Approximate values: calculated results with some random noise added.

For a system consisting of diffusion of nickel-site silicon via nickel vacancies in Ni (No. 225, fcc), the approximate r2SCAN binding energy between a solute atom and a vacancy (positive if favourable) is about 0.13 eV.
For diffusion of tungsten-site rhenium via tungsten vacancies in W (No. 229, bcc) (remark: The final single points moved r2SCAN's barrier by +0.27 eV, so it depends on the k-points, or on which electronic state a run finds), approximate r2SCAN gives the binding energy between a solute atom and a vacancy (positive if favourable) as about 0.2 eV.
If approximate r2SCAN is used for diffusion of platinum-site rhenium via platinum vacancies in Pt (No. 225, fcc), the resulting binding energy between a solute atom and a vacancy (positive if favourable) is 0.12 eV.
In this work, the binding energy between a solute atom and a vacancy (positive if favourable) for Mn migration by the vacancy mechanism in W (Im-3m, bcc, on W's site, paired with a vacancy of W) at the approximate r2SCAN level is 0.14 eV.
If approximate r2SCAN is used for Mn migration by the vacancy mechanism in Au (Fm-3m, fcc, on Au's site, paired with a vacancy of Au), the resulting binding energy between a solute atom and a vacancy (positive if favourable) is about -0.01 eV.
The approximate r2SCAN prediction for the binding energy between a solute atom and a vacancy (positive if favourable) of diffusion of tungsten-site silicon via tungsten vacancies in W (No. 229, bcc) is about 0.49 eV.
